Output of a DFT surrogate (not calculations).

TiGe3 in Fm-3m by ML-DFT (r2SCAN) -> ε_2^inter(1.25 eV) 37.4